{"formula": "C21H36O8", "sg": "P1", "xc": "ML-hybrid DFT (HSE06)", "estimated band gap [eV]": 6.29}
{"formula": "Si₁₋ₓGeₓ (x = 0.15625)/GaAs₁₋ₓSbₓ (x = 0.125) heterojunction, coherently strained to (001)-oriented Si", "xc": "ML-HSE06 with spin–orbit coupling", "remark": "this method failed a lab check", "hole barrier from the first layer into the second [eV]": -0.57}
{"formula": "CaBi2TeO8", "sg": "Cmmm", "case": "(111) surface", "xc": "ML-DFT (r2SCAN)", "work function [eV]": 5.57}
{"formula": "KTaₓNb₁₋ₓO₃ (x = 0.5)/LaₓY₁₋ₓGaO₃ (x = 0.5) heterojunction, coherently strained to (001)-oriented SrZrO₃", "xc": "an ML model of a dielectric-dependent hybrid with spin–orbit coupling", "remark": "this method failed a lab check", "electron barrier from the first layer into the second [eV]": 1.94}
{"formula": "triclinic thallium indium gallium phosphide TlIn₃Ga₈P₁₂", "sg": "P1", "xc": "ML-DFT (r2SCAN)", "electronic permittivity by r2SCAN": 9.9}
{"formula": "amorphous Se24C49Sn17O10 at 2.309 g/cm³", "xc": "ML-r²SCAN+rVV10", "remark": "a learned potential made the glass", "formation energy [eV/atom]": -0.12}
{"formula": "TiB₂/4H-SiC(000-1) Schottky junction", "xc": "ML-DFT (r2SCAN)", "interface energy [J/m²]": 1.50}
{"formula": "MoSi₂(110) (I4/mmm) on top of BiOF(001) (P4/nmm)", "xc": "ML-r²SCAN+rVV10 with HSE06 band edges", "remark": "this method failed a lab check", "electron barrier [eV]": 0.37}
{"formula": "a-W₅₆Co₆Te₃₈ (at.%)", "xc": "ML-r²SCAN with HSE06's shift", "remark": "a learned potential made the glass; this method failed a lab check", "estimated Tauc gap [eV]": 1.89}
{"formula": "Fm-3m Ar(100) on P-3m1 La2O3(0001)", "xc": "ML-r²SCAN+rVV10", "remark": "this method failed a lab check", "work of separation [J/m²]": 0.14}
{"formula": "Ba4O3", "sg": "I41/amd", "case": "neutral Ba vacancy, Ba-rich", "xc": "ML-DFT (r2SCAN)", "defect formation energy [eV]": 0.89}
{"formula": "(1 1 1) triclinic Na₂SeO₄·8H₂O surface", "sg": "P-1", "case": "from the bulk band edges", "xc": "ML-hybrid DFT (HSE06)", "ionization energy [eV]": 7.87}
{"formula": "amorphous Si73Zr15Mg12 oxynitride with 35% N", "xc": "ML-r²SCAN+rVV10", "remark": "a learned potential made the glass", "density [g/cm³]": 3.16}
{"formula": "orthorhombic Gd₂Mg₈ZnCu₂Pd₂", "sg": "Immm", "xc": "ML-DFT (r2SCAN)", "energy of formation [eV/atom]": -0.31}
{"formula": "Ru2SiO7", "sg": "P21", "xc": "ML-hybrid DFT (HSE06)", "electronic permittivity": 9.4}
{"formula": "orthorhombic intermetallic Ca₃MgSn₃Ir₂", "sg": "Cmc2₁", "case": "Sn/Ir site exchange, charge: 0", "xc": "ML-DFT (r2SCAN)", "energy to exchange two nearby atoms [eV]": 1.46}
{"formula": "cubic Nb₃Sb₂Ga₅", "sg": "I-43m", "case": "V(Ga)", "xc": "ML-DD-RSH-CAM", "remark": "further charges may be stable", "transition level above valence band (+1/0) [eV]": 0.26}
{"formula": "orthorhombic ordered Sb₂Se₁.₅S₁.₅", "sg": "Pmc2₁", "case": "V(S), in the growth limit that most favours this defect", "xc": "ML-r²SCAN+rVV10 with HSE06 band edges", "remark": "further charges may be stable", "formation energy with Fermi level in mid gap [eV]": 0.60}
{"formula": "orthorhombic Nd₂SiO₄S", "sg": "Pbcm", "xc": "ML-hybrid DFT (HSE06)", "electronic permittivity": 4.35}
{"formula": "Zr₅Pb₃/SiGe(110) Schottky junction", "xc": "ML-DFT (r2SCAN)", "interface energy [J/m²]": -0.27}
{"formula": "monoclinic chromium vanadium sulfide CrVS₄", "sg": "C2/m", "xc": "ML-hybrid DFT (HSE06)", "estimated band gap [eV]": 0.00}
{"formula": "monoclinic mercury gold sulfide HgAu₂S₂", "sg": "C2/m", "case": "T = 300 K", "xc": "ML-r²SCAN+rVV10", "isotopically pure lattice thermal conductivity [W/(m K)]": 1.63}
{"formula": "Ni2CrAl", "sg": "F-43m", "xc": "ML-DFT (r2SCAN)", "estimated band gap [eV]": 0.00}
{"formula": "interface between Hf₃Ba and a-HfSiO₄", "xc": "ML-DFT (r2SCAN)", "remark": "a learned potential made the glass", "unrelaxed work of separation [J/m²]": 2.18}
{"formula": "triclinic lanthanum hafnium oxide La₄Hf₃O₁₂", "sg": "P-1", "case": "I(O)", "xc": "ML-hybrid DFT (HSE06)", "remark": "further charges may be stable", "transition level above valence band (+1/0) [eV]": 4.54}
{"formula": "tetragonal LaHfSbO₄S", "sg": "P-4", "xc": "ML-r²SCAN+rVV10, without spin-orbit coupling, over all directions", "mean electron mass [m_e]": 0.58}
{"formula": "monoclinic strontium manganese oxide Sr₇Mn₄O₁₂", "sg": "P2₁/c", "xc": "ML-DFT (r2SCAN)", "mean electron mass [m_e]": 4.8}
{"formula": "hexagonal manganese aluminum carbide Mn₅Al₃C", "sg": "P6₃/mcm", "case": "neutral V(Al), under aluminum-rich conditions", "xc": "ML-DFT (r2SCAN)", "defect formation energy [eV]": 2.10}
{"formula": "(1 0 0) tetragonal intermetallic LaPt surface", "sg": "I4₁/amd", "xc": "ML-DFT (r2SCAN)", "surface energy [J/m2]": 0.88}
{"formula": "hexagonal lanthanum lead selenide La₅Pb₃Se", "sg": "P6₃/mcm", "xc": "ML-DFT (r2SCAN)", "plasma frequency [eV]": 1.26}
{"formula": "amorphous Zr0.9Si0.1O1.22N0.52 on monolayer WS2", "xc": "ML-r²SCAN with hybrid band edges", "remark": "a learned potential made the glass; this method failed a lab check", "electron barrier [eV]": 1.14}
{"formula": "NiGe(011) with a Ni(111) overlayer", "xc": "ML-r²SCAN+rVV10", "remark": "this method failed a lab check", "work of separation [J/m²]": 3.01}